Machine-learning estimates, not calculations

Formula & Method & Remark & W_sep [J m-2] \\
\hline
Pm-3m Po(100) on P-3m1 Mg3Sb2(10-11) & ML-r2SCAN+rVV10 & this method failed a lab check: work of separation & 0.54 \\
rhombohedral HgIn(01-12)/orthorhombic InS(010) stack & ML-r2SCAN+rVV10 & this method failed a lab check: work of separation & 0.68 \\
zircon-type ScPO4(100) covered by Ti(0001) & ML-r2SCAN+rVV10 & this method failed a lab check: a work of adhesion's change between two substrates & 1.49 \\
trigonal AlPO4(0001)/orthorhombic AlGaN2(100) [wurtzite (11-20)] stack & ML-r2SCAN+rVV10 & - & 1.69 \\
hexagonal LiPd(10-11)/fcc Pb(111) stack & ML-r2SCAN+rVV10 & - & 1.65 \\
P-3m1 Er2O2Se(0001) on F-43m GaN(111)A & ML-r2SCAN+rVV10 & - & 2.23 \\
cubic TmAu(100)/cubic FeRh(110) stack & ML-r2SCAN+rVV10 & - & 3.17 \\
TaN(11-20) (P-62m)/hexagonal Ta4AlC3(0001) stack & ML-r2SCAN+rVV10 & - & 4.38 \\
C15 HfMo2(110)/cubic AlP(110) stack & ML-r2SCAN+rVV10 & this method failed a lab check: work of separation & 3.47 \\
cubic LaPd3(100)/hexagonal MoSe2(0001) stack & ML-r2SCAN+rVV10 & this method failed a lab check: work of separation & 1.06 \\
Pm-3m Ti3InN(100) on P4/mmm SrNb4O6(001) & ML-r2SCAN+rVV10 & - & 3.31 \\
MnP-type NiSi(111) covered by Pd(111) & ML-r2SCAN+rVV10 & this method has passed no lab check, and failed one on pairs that react & 4.04 \\